Calculated results with some random noise added

At the approximate HSE06 level, the C_Si-C_Si associate in beta-Si3N4 shows a binding energy of the complex (positive = bound) for neutral pair from neutral constituents of 0.19 eV. At the approximate HSE06 level, the F_O-Zn_Al associate in sapphire (Al2O3) shows a binding energy of the complex (positive = bound) for (F_O-Zn_Al)• formed from F_O• + Zn_Al× of 0.45 eV.